Estimated by a model fitted to DFT

Task: estimate the ML-estimated r2SCAN+rVV10 result for cubic BaF2(111) covered by tetragonal ZrO2(001).
Answer: work of separation per unit area 1.34 J/m^2

Q: What does ML-estimated r2SCAN+rVV10 give for WC-type ZrTe(10-10) covered by B2 TbMg(111)?
A: The work of separation per unit area is 1.73 J/m^2.

Q: What does ML-estimated r2SCAN+rVV10 give for R-3m LiRhO2(10-14) on I-42d AgInS2(110)?
A: The work of separation per unit area is 1.24 J/m^2.

Q: What does ML-estimated r2SCAN+rVV10 give for P6/mmm HfB2(10-11) on Im-3m Ta(100)?
A: The work of separation per unit area is 4.13 J/m^2.